Calculated results with some random noise added

Crystal; Case; Method; Charge-state transition level (+1/0) under the CBM [eV]
gallium(III) nitride (GaN); C–Sn defect pair (C_N–Sn_Ga); approximate HSE06 hybrid DFT; 2.81